Machine-learning estimates, not calculations

| compound | method | remark | result |
|---|---|---|---|
| monoclinic Ni3Sn4(001)/cubic Mo3Si(110) junction | surrogate r2SCAN+rVV10 | - | work of separation (WoS) 3.7 J m⁻² |
| Sb(0001)–Ti-terminated Ti5Si3(10−11) interface | surrogate r2SCAN+rVV10 | this method has passed no lab check, and failed one on pairs that react | interfacial cleavage energy 1.9 J m⁻² |
| C15 PrMg2(110)/tetragonal InGaSb2(112) [zincblende (110)] junction | surrogate r2SCAN+rVV10 | this method failed a lab check: work of separation | work of separation (WoS) 2 J m⁻² |
| delafossite PtCoO2(01-12)/Cu3Au-type PaIr3(110) junction | surrogate r2SCAN+rVV10 | - | work of separation (WoS) 2.9 J m⁻² |
| fcc Cu(100)/cubic SrTe(100) junction | surrogate r2SCAN+rVV10 | this method failed a lab check: work of separation | work of separation (WoS) 1 J m⁻² |
| P63/m Nb3S4(11-20) on P4/nbm BaAl2Te4(100) | surrogate r2SCAN+rVV10 | this method failed a lab check: work of separation | work of separation (WoS) 0.6 J m⁻² |
| orthorhombic NiGe(001)/monoclinic BiVO4(010) junction | surrogate r2SCAN+rVV10 | this method failed a lab check: work of separation | work of separation (WoS) 1 J m⁻² |
| rhombohedral Bi4Se3(0001)/hexagonal WS2(0001) junction | surrogate r2SCAN+rVV10 | this method failed a lab check: work of separation | work of separation (WoS) 0.3 J m⁻² |
| Pm-3m LaZn(110) on P63/mmc ZrNi3(0001) | surrogate r2SCAN+rVV10 | - | work of separation (WoS) 2.9 J m⁻² |
| orthorhombic CuTe(001)/cubic YZn(111) junction | surrogate r2SCAN+rVV10 | - | work of separation (WoS) 1.6 J m⁻² |
| orthorhombic Co2Si(001)/rhombohedral PdCoO2(0001) junction | surrogate r2SCAN+rVV10 | - | work of separation (WoS) 4.9 J m⁻² |
| Ir(111)–Ta2Si(112) interface | surrogate r2SCAN+rVV10 | this method has passed no lab check, and failed one on pairs that react | interfacial cleavage energy 5.1 J m⁻² |
| tetragonal Nb5Te4(110)/trigonal BaMg2Sb2(10-11) junction | surrogate r2SCAN+rVV10 | this method failed a lab check: work of separation | work of separation (WoS) 0.4 J m⁻² |
| Ti(0001)–YB2(10−11) interface | surrogate r2SCAN+rVV10 | this method has passed no lab check, and failed one on pairs that react | interfacial cleavage energy 3.5 J m⁻² |
| L12 NbRh3(110)/fcc Pt(111) junction | surrogate r2SCAN+rVV10 | - | work of separation (WoS) 4.6 J m⁻² |
| cubic YMg(110)/orthorhombic Y3Ge5(010) junction | surrogate r2SCAN+rVV10 | - | work of separation (WoS) 2 J m⁻² |
| Pnma PtSi(101) on P21/c LaVO4(010) | surrogate r2SCAN+rVV10 | this method failed a lab check: work of separation | work of separation (WoS) 0.7 J m⁻² |
| orthorhombic Ca3SiO(001)/tetragonal SnO2(110) junction | surrogate r2SCAN+rVV10 | - | work of separation (WoS) 2.1 J m⁻² |
| delafossite PtCoO2(0001)/hexagonal Pd2Si(11-21) junction | surrogate r2SCAN+rVV10 | - | work of separation (WoS) 5 J m⁻² |
| orthorhombic Ca3VN3(010)/trigonal CaMg2Bi2(10-11) junction | surrogate r2SCAN+rVV10 | - | work of separation (WoS) 0.9 J m⁻² |
| fcc Ag(111)/tetragonal NiF2(100) junction | surrogate r2SCAN+rVV10 | this method failed a lab check: work of separation | work of separation (WoS) 0.5 J m⁻² |
| tetragonal CuGaS2(110)/orthorhombic Rh2S3(001) junction | surrogate r2SCAN+rVV10 | - | work of separation (WoS) 0.9 J m⁻² |
| rhombohedral RbLuO2(0001)/trigonal SnSe2(0001) junction | surrogate r2SCAN+rVV10 | - | work of separation (WoS) 0.5 J m⁻² |
| C2/c SrGa4O7(001) on R-3m Ba2PCl(10-14) | surrogate r2SCAN+rVV10 | - | work of separation (WoS) 1 J m⁻² |